Properties predicted by machine learning for possibly hypothetical materials

Formula, Symmetry, System, Theory, Result
K14Zr7Ga2Cu14Te29, No. 5, -, ML-HSE, predicted bandgap 1.6 eV
Sr5Rh6Zn6, No. 229, (111) slab, ML-r²SCAN, surface energy γ 0.9 J m-2